Estimates, from a fitted model

ML-estimated Debye temperature θ_D [K]:
Li0.83Mg5.17: 409
Ag3Er2Si2: 311
Ba2AlClO6: 345
Tl0.2Cs1.8CuCl4: 134
Ca2BaS2: 263
PrGeBr (P6/mmm, no. 191): 207
BiN0.99O0.01: 221
Co51Zr14 (P6/m, no. 175): 386
LaAg2Ir3: 242
SnTi3: 297
ZrFe0.66Co1.34: 373
SnYS: 275
Pt2NaGe (Fm-3m, no. 225): 206
GeV: 480
AlBTi: 835
Mg0.38Zn0.62Se: 261